| Compound | Symmetry | System | Functional | Result |
|---|---|---|---|---|
| Sr3CuMnO6 | C2 | at a temperature of 300 K | ML-r2SCAN+U | isotopically pure lattice thermal conductivity 4.4 W m⁻¹ K⁻¹ |
| Cs2Cu3Au3S4 | P-3m1 | temperature: 300 | ML-r2SCAN+rVV10 | directionally averaged lattice thermal conductivity κl at 300 K for a monoisotopic composition (Peierls–Boltzmann equation, r2SCAN) 0.72 W m⁻¹ K⁻¹ |
| CuMg7O8 | P4/mmm | at a temperature of 300 K | ML-r2SCAN+U | isotopically pure lattice thermal conductivity 20.1 W m⁻¹ K⁻¹ |
| RaMg2Se3 | P-4 | - | ML-r2SCAN+rVV10 | directionally averaged lattice thermal conductivity κl at 300 K for a monoisotopic composition (Peierls–Boltzmann equation, r2SCAN) 1.40 W m⁻¹ K⁻¹ |
| Ba5Bi3F | I4/mcm | at a temperature of 300 K | ML-r2SCAN+rVV10 | isotopically pure lattice thermal conductivity 0.51 W m⁻¹ K⁻¹ |
| Mg3Ti2O7 | Cmc21 | at 300 K | ML-r2SCAN | isotopically pure lattice thermal conductivity 3.8 W m⁻¹ K⁻¹ |
| Cu2HgSnS4 | Pmn21 | at a temperature of 300 K | ML-r2SCAN | isotopically pure lattice thermal conductivity 1.98 W m⁻¹ K⁻¹ |
| RbCaO(HO4) | P212121 | at a temperature of 300 K | ML-r2SCAN+U | isotopically pure lattice thermal conductivity 1.18 W m⁻¹ K⁻¹ |
| CdAl2Te4 | I-42m | - | ML-r2SCAN+rVV10 | directionally averaged lattice thermal conductivity κl at 300 K for a monoisotopic composition (Peierls–Boltzmann equation, r2SCAN) 4.9 W m⁻¹ K⁻¹ |
| Fe2InCuF8 | P-1 | at a temperature of 300 K | ML-r2SCAN | isotopically pure lattice thermal conductivity 2.04 W m⁻¹ K⁻¹ |
| SrIn2Te2Se2 | Cccm | at a temperature of 300 K | ML-r2SCAN+rVV10 | isotopically pure lattice thermal conductivity 1.17 W m⁻¹ K⁻¹ |
| GeBeO2 | I-42d | - | ML-r2SCAN | directionally averaged lattice thermal conductivity κl at 300 K for a monoisotopic composition (Peierls–Boltzmann equation, r2SCAN) 12.7 W m⁻¹ K⁻¹ |
| MgTa2O6 | P321 | at a temperature of 300 K | ML-r2SCAN | isotopically pure lattice thermal conductivity 7.3 W m⁻¹ K⁻¹ |
| CsCa2Mn2VO8 | Amm2 | at 300 K | ML-r2SCAN+U | isotopically pure lattice thermal conductivity 3.8 W m⁻¹ K⁻¹ |
| InCu9GeS8 | P-1 | at a temperature of 300 K | ML-r2SCAN | isotopically pure lattice thermal conductivity 0.71 W m⁻¹ K⁻¹ |
| Ca2HfS4 | Pbam | at a temperature of 300 K | ML-r2SCAN+rVV10 | isotopically pure lattice thermal conductivity 3.10 W m⁻¹ K⁻¹ |